formula  space group  case  method  result
orthorhombic PtPb4Se4O15  Pnna, no. 52  at 300 K  ML-r²SCAN  isotopically pure lattice thermal conductivity 0.65 W/(m K)
orthorhombic AlOF (aluminum oxyfluoride)  Pnma, no. 62  at 300 K  ML-r²SCAN  isotopically pure lattice thermal conductivity 7.1 W/(m K)
tetragonal MgSb2  I4_122, no. 98  temperature: 300  ML-r²SCAN+rVV10  mean lattice thermal conductivity with one isotope of each element at 300 K by the Boltzmann equation in r2SCAN 3.6 W/(m K)
tetragonal SrAcScO4  I4mm, no. 107  temperature: 300  ML-r²SCAN  mean lattice thermal conductivity with one isotope of each element at 300 K by the Boltzmann equation in r2SCAN 3.14 W/(m K)
orthorhombic Ba2MgS3  Pnma, no. 62  -  ML-r²SCAN  mean lattice thermal conductivity with one isotope of each element at 300 K by the Boltzmann equation in r2SCAN 2.35 W/(m K)
trigonal ordered Cd0.5Zn0.5Se  P3_221, no. 154  -  ML-r²SCAN+rVV10  mean lattice thermal conductivity with one isotope of each element at 300 K by the Boltzmann equation in r2SCAN 1.31 W/(m K)
monoclinic Li4MnV3(PO4)4  Pm, no. 6  temperature: 300  ML-r²SCAN  mean lattice thermal conductivity with one isotope of each element at 300 K by the Boltzmann equation in r2SCAN 3.3 W/(m K)
orthorhombic ordered KBa0.5Ca0.5F3  Ibam, no. 72  -  ML-r²SCAN  mean lattice thermal conductivity with one isotope of each element at 300 K by the Boltzmann equation in r2SCAN 1.10 W/(m K)
monoclinic La2YIn2GaTe6  Pm, no. 6  at 300 K  ML-r²SCAN+rVV10  isotopically pure lattice thermal conductivity 0.70 W/(m K)
rhombohedral CaFe2O(BO3)2  R-3c, no. 167  at 300 K  ML-r²SCAN  isotopically pure lattice thermal conductivity 3.7 W/(m K)
cubic RaPo  Fm-3m, no. 225  temperature: 300  ML-r²SCAN+rVV10  mean lattice thermal conductivity with one isotope of each element at 300 K by the Boltzmann equation in r2SCAN 5.1 W/(m K)
YAg3PdO4  C2/c  at 300 K  ML-r²SCAN  isotopically pure lattice thermal conductivity 4.4 W/(m K)